Approximate values from a learned model for real and hypothetical materials (not first-principles results):

Formula  Symmetry  Functional  Remark  Result
trigonal SrTh₂Te₈Pb₅Se₆  P3̄m1, no. 164  ML-HSE06  -  estimated electronic band gap 0.4 eV
tetragonal Al₉V₂GaPt₂₄Au₁₂  P4/mmm, no. 123  ML-r2SCAN  -  estimated electronic band gap 0.0 eV
tetragonal K₅Pr₄Ge₄O₁₆F  I4̄, no. 82  ML-r2SCAN  -  bulk modulus B0 90 GPa
triclinic Ag₂MoO₄  P1̄, no. 2  ML-r2SCANh  -  ε_inf 4.7
tantalum nitride (101̄1) (P6̄2m)/orthorhombic beryllium silicon nitride (010) contact  -  ML-r2SCAN+rVV10 with HSE06 band edges  this method failed a lab check  electron injection barrier 3.4 eV
strontium zirconate–lead metastannate heterointerface grown on GdScO₃(001)  -  an ML model of a dielectric-dependent hybrid + SOC  this method failed a lab check  VBO (SrZrO₃ − PbSnO₃) -0.9 eV
orthorhombic Ta₄Ti₂Si₃S₆O₁₄  Pmc2₁, no. 26  ML-r2SCAN+rVV10  -  estimated electronic band gap 0.8 eV
a-Ga₁₃Se₈₇  -  ML-r2SCAN+D3  a learned potential made the glass  form. energy -0.1 eV atom⁻¹